Estimates for ideal, clean interfaces

Crystal; Functional; Remark; Ideal work of separation [J/m2]
Pbcm PbO(100) on C2/m Al2O3(100); estimated r²SCAN+rVV10; -; 0.4
hexagonal Mg(101̄1) grown on hexagonal CuS(0001); estimated r²SCAN+rVV10; -; 1.8
CuZn(110) deposited on SrO(110); estimated r²SCAN+rVV10; this method failed a lab check: a work of adhesion's change between two substrates; 1.3
fluorite-type PtIn₂(110) grown on bcc V(110); estimated r²SCAN+rVV10; -; 3.2
F-43m BeSe(110) on R3m Sb2TeSe2(0001); estimated r²SCAN+rVV10; -; 0.2
Ga(010) on TaSi2(0001) (C40 structure); estimated r²SCAN+rVV10; this method has passed no lab check, and failed one on pairs that react; 2.5
hexagonal NiSb(101̄0) grown on fcc Cu(111); estimated r²SCAN+rVV10; -; 1.8
Cmce Bi2TeO6(110) on I-42m Cu2CdSnS4(001); estimated r²SCAN+rVV10; -; 0.7
fluorite-type PrH₂(111) grown on orthorhombic NiGe(101); estimated r²SCAN+rVV10; -; 2.2
hexagonal TaB₂(0001) grown on D03 LaMg₃(111); estimated r²SCAN+rVV10; -; 3.8
AuCu3-type TmIn₃(110) grown on orthorhombic HfSi₂(010); estimated r²SCAN+rVV10; -; 2.3
L12 CuAu₃(110) grown on NaCl-type HoS(100); estimated r²SCAN+rVV10; -; 2.1
orthorhombic GeS(100) grown on monoclinic ZnWO₄(110); estimated r²SCAN+rVV10; -; 0.5
Fm-3m LaBi(100) on Pm-3m BaSnO3(100); estimated r²SCAN+rVV10; this method failed a lab check: work of separation; 1.5
tetragonal Zr₂Ni(101) grown on NaCl-type TbTe(100); estimated r²SCAN+rVV10; -; 1.8
Pm-3m TmAu(111) on Fm-3m LiCl(100); estimated r²SCAN+rVV10; this method failed a lab check: work of separation; 0.6